Calculated results with some random noise added

[approximate HSE06] HfZrO4 (Pc), Y atom occupying a Zr site beside N replacing an O atom, an ordered alloy: depth of the +3/+2 level below the CBM = 4.09 eV
[approximate HSE06] o-HfO2 (Pca21), F substituting for O paired with Si substituting for Hf (remark: some electrons of F_O–Si_Hf(-2) may be the host's own): depth of the -1/-2 level below the CBM = 0.73 eV